# Learned estimates of DFT results for known or invented materials

When triclinic Sr3CeSi8P19 (space group P-1) is calculated with ML-r²SCANh, the estimated bandgap energy is 1.34 eV.